Surrogate-model predictions

We ran ML-estimated r²SCAN+rVV10 on I4/mmm NbPd3(112) on P63/mmc Tl(10-10) and found that its work of separation is 2 J/m².
We ran ML-estimated r²SCAN+rVV10 on Cu(001) on Ta2O5(111) (B-type pentoxide structure) (remark: this method failed a lab check: a work of adhesion's change between two substrates) and found that its work of separation is 1 J/m².
We ran ML-estimated r²SCAN+rVV10 on the Pm3̄m Pd₃Sn(100)/Pnnm CrB₄(101) interface and found that its work of separation is 3.8 J/m².
We ran ML-estimated r²SCAN+rVV10 on the Fm3̄m Ni(110)/I4/mmm OsAl₂(101) interface (remark: this method failed a lab check: work of separation) and found that its work of separation is 3.9 J/m².
When the P1̄ HfZrO₄(101) [baddeleyite (-101)]/Pmc2₁ InGaN₂(010) [wurtzite (10-10)] interface is calculated with ML-estimated r²SCAN+rVV10, the work of separation is 2.1 J/m².
We ran ML-estimated r²SCAN+rVV10 on the P3̄m1 MgCl₂(0001)/P3₁21 BiPO₄(101̄0) interface and found that its work of separation is 0.2 J/m².
When the Pm3̄m PdCu₃(100)/I4/mmm Ca₄As₂O(001) interface is calculated with ML-estimated r²SCAN+rVV10 (remark: this method failed a lab check: work of separation), the work of separation is 1.6 J/m².
We ran ML-estimated r²SCAN+rVV10 on the I4₁/amd Zr₉S₂(101)/P4/nmm InBi(102) interface and found that its work of separation is 2.4 J/m².
We ran ML-estimated r²SCAN+rVV10 on the Ibam SiS₂(010)/Amm2 BaTiO₃(100) interface and found that its work of separation is 0.4 J/m².
We ran ML-estimated r²SCAN+rVV10 on I41/a CaWO4(001) on Pm-3m TlCl(110) and found that its work of separation is 0.3 J/m².
We ran ML-estimated r²SCAN+rVV10 on P-6m2 WC(10-10) on P6/mmm ScB2(10-11) and found that its work of separation is 4 J/m².
When the I4/mmm TiAl₃(112)/Pm3̄m ZrRh₃(110) interface is calculated with ML-estimated r²SCAN+rVV10, the work of separation is 4.7 J/m².
When the P3̄m1 TiTe₂(0001)/Pnma LaRhO₃(110) interface is calculated with ML-estimated r²SCAN+rVV10 (remark: this method failed a lab check: work of separation), the work of separation is 0.7 J/m².
When the P3̄1m Ta₂N(101̄0)/R3̄m GeSb₂Te₄(0001) interface is calculated with ML-estimated r²SCAN+rVV10 (remark: this method failed a lab check: work of separation), the work of separation is 1.8 J/m².
When Fm-3m Ag(110) on R-3m KLaO2(10-14) is calculated with ML-estimated r²SCAN+rVV10 (remark: this method failed a lab check: work of separation), the work of separation is 0.6 J/m².
When the Fm3̄m ThN(100)/Pnma GeS(100) interface is calculated with ML-estimated r²SCAN+rVV10 (remark: this method failed a lab check: work of separation), the work of separation is 1.4 J/m².
We ran ML-estimated r²SCAN+rVV10 on Pnma IrGe(001) on C2/c CaAl4O7(100) (remark: this method failed a lab check: work of separation) and found that its work of separation is 0.9 J/m².
We ran ML-estimated r²SCAN+rVV10 on I-42m Cu2HgSiTe4(001) on F-43m ScPtSb(100) and found that its work of separation is 1.2 J/m².
When a film of Tl(0001) on layered boron nitride-structured BN(0001) is calculated with ML-estimated r²SCAN+rVV10 (remark: this method failed its lab check), the work of separation is 0.4 J/m².
We ran ML-estimated r²SCAN+rVV10 on the F4̄3m NiMnSb(111)/P6/mmm ScB₂(112̄0) interface and found that its work of separation is 3.4 J/m².
We ran ML-estimated r²SCAN+rVV10 on the R3̄m PtCoO₂(0001)/Fm3̄m Cs₂PbCl₆(100) interface (remark: this method failed a lab check: work of separation) and found that its work of separation is 0.7 J/m².
When the Fm3̄m Fe₃Si(110)/R3̄ ZnSnF₆(011̄2) interface is calculated with ML-estimated r²SCAN+rVV10 (remark: this method failed a lab check: work of separation), the work of separation is 0.6 J/m².
We ran ML-estimated r²SCAN+rVV10 on the I4/mcm Ni₂B(211)/Pm3̄n W(100) interface and found that its work of separation is 5.4 J/m².
When Pm-3m TiIr3(100) on I-4m2 KGa3(112) is calculated with ML-estimated r²SCAN+rVV10 (remark: this method failed a lab check: work of separation), the work of separation is 3.6 J/m².
When the Pm3̄n Nb₃Sn(110)/R3̄ Mo₃Te₄(101̄1) interface is calculated with ML-estimated r²SCAN+rVV10, the work of separation is 2.3 J/m².
When the R3̄m Bi₂Te₂Se(0001)/Fdd2 Ag₂O₃(110) interface is calculated with ML-estimated r²SCAN+rVV10, the work of separation is 1.1 J/m².
When the Fm3̄m Pt(100)/F4̄3m CuCl(110) interface is calculated with ML-estimated r²SCAN+rVV10 (remark: this method failed a lab check: work of separation), the work of separation is 1.6 J/m².
When the P2₁/m ZrTe₃(101̄)/P6₃mc MoN(101̄1) interface is calculated with ML-estimated r²SCAN+rVV10, the work of separation is 1.8 J/m².
When the Pnnm NiSb₂(010)/P6₃/mmc MnAs(101̄1) interface is calculated with ML-estimated r²SCAN+rVV10, the work of separation is 1.3 J/m².
We ran ML-estimated r²SCAN+rVV10 on the Pa3̄ RuSe₂(100)/R3̄m Tl₂O(0001) interface and found that its work of separation is 0.5 J/m².
When P4/mmm TaRu(111) on Pnnm Pd2B(101) is calculated with ML-estimated r²SCAN+rVV10, the work of separation is 4.1 J/m².
We ran ML-estimated r²SCAN+rVV10 on a film of Cu₃Au(111) on BaF₂(111) (remark: this method failed a lab check: a work of adhesion's change between two substrates) and found that its work of separation is 0.5 J/m².